Compound; Functional; Remark; Result
β-Al0.25In0.25Ga1.5O3/β-Al0.75Ga1.25O3 on β-Al0.75Ga1.25O3(001); an ML model of a dielectric-dependent hybrid + SOC; this method failed a lab check; valence band offset Ev(β-Al0.25In0.25Ga1.5O3) − Ev(β-Al0.75Ga1.25O3) 0.1 eV
interface of KSb0.75Ta0.25O3 with La0.5Bi0.5Al0.25Lu0.75O3 on a (001) LSAT substrate; an ML model of a dielectric-dependent hybrid + SOC; this method failed a lab check; valence band offset Ev(KTa0.25Sb0.75O3) − Ev(La0.5Bi0.5Al0.25Lu0.75O3) -2.0 eV
interface of SrGeO3 with NaNbO3 on a (001) YAl0.5Lu0.5O3 substrate; an ML model of a dielectric-dependent hybrid + SOC; this method failed a lab check; valence band offset Ev(SrGeO3) − Ev(NaNbO3) 0.2 eV
interface of β-Ga2O3 with β-Ga0.5Al1.5O3 on a (010) β-Al0.75Ga1.25O3 substrate; an ML model of a dielectric-dependent hybrid + SOC; this method failed a lab check; valence band offset Ev(β-Ga2O3) − Ev(β-Al1.5Ga0.5O3) 0.1 eV